Approximate values from a learned model for known or invented materials:

compound	functional	remark	valence band lineup (GaAs0.9375P0.0625 measured from Al0.8125Ga0.1875As0.875P0.125) [eV]
junction between GaAs1−xPx (x = 0.0625) and Al0.8125Ga0.1875As0.875P0.125 on GaAs(001)	ML-HSE06 + spin-orbit coupling	this method failed a lab check	0.51